Machine-learning estimates, not calculations

ML-estimated HSE06 hybrid DFT run on gallium antimonide, migration of the bromine interstitial, singly positive finished: migration barrier = 1.11 eV
estimated r2SCAN meta-GGA run on zinc selenide, migration of the carbon interstitial, net charge +4 finished: migration barrier = 1.42 eV
ML-estimated HSE06 hybrid DFT run on 3C-silicon carbide, diffusion of carbon-site gold via carbon vacancies, singly negative finished: migration barrier = 5.47 eV
estimated r2SCAN meta-GGA run on zinc-blende boron arsenide, diffusion of boron-site lanthanum via boron vacancies, triply positive finished: migration barrier = 4.02 eV
estimated r2SCAN meta-GGA run on fluorite-type calcium fluoride, migration of the germanium interstitial, doubly positive finished: migration barrier = 1.7 eV
ML-r2SCAN meta-GGA run on β-silicon nitride, migration of the zirconium interstitial, net charge 0 finished: migration barrier = 0.64 eV
ML-HSE06 hybrid DFT run on zircon-type ZrSiO4, migration of the palladium interstitial, net charge 0 finished: migration barrier = 0.27 eV
estimated r2SCAN meta-GGA run on AlAs (F-43m), Br migration by the interstitial mechanism, zinc-blende, charge -1 finished: migration barrier = 1.11 eV
ML-predicted HSE06 hybrid DFT run on cadmium telluride, diffusion of tellurium-site oxygen via tellurium vacancies, net charge 0 finished: migration barrier = 1.79 eV
ML-estimated r2SCAN meta-GGA run on rhombohedral lanthanum aluminate, migration of the bromine interstitial, singly positive finished: migration barrier = 1.31 eV
surrogate r2SCAN meta-GGA run on GaN (P63mc), W migration by the vacancy mechanism, wurtzite, on Ga's site, paired with a vacancy of Ga, charge -3 finished: migration barrier = 2.56 eV
ML-estimated HSE06 hybrid DFT run on θ-alumina, migration of the tantalum interstitial, net charge +5 finished: migration barrier = 2.38 eV